Machine-learning estimates, not calculations

Within ML-estimated r2SCAN+rVV10, PaAs$_2$(001) (P4/nmm)/PtSn(10$\bar{1}$0) (P6$_3$/mmc) is found to have an interfacial work of separation of 1.07 J/m2.
Fm-3m CaO(100) on P42/mnm MgSb2O6(101) was studied in ML-estimated r2SCAN+rVV10, where its interfacial work of separation equals 1 J/m2.
Within ML-estimated r2SCAN+rVV10, Pmmn TaNi3(001) on Fm-3m Pt(111) is found to have an interfacial work of separation of 4.67 J/m2.
LaInO$_3$(110) (Pnma)/ScAlN$_2$(100) (Pmc2$_1$) [wurtzite (11-20)] was studied in ML-estimated r2SCAN+rVV10, where its interfacial work of separation equals 2.54 J/m2.